formula & symmetry & case & method & remark & result \\
\hline
amorphous Ge36Se26S38 & - & - & ML-r2SCAN+rVV10 & a learned potential made the glass & volumetric mass density 3.5 g/cc \\
CoPdPt & R3m, #160 & (11-20) face & an ML model of the study of adsorption in HSE06+D4 (starting from r2SCAN's structures) & - & HSE06-D4 adsorption energy of CO -1.9 eV \\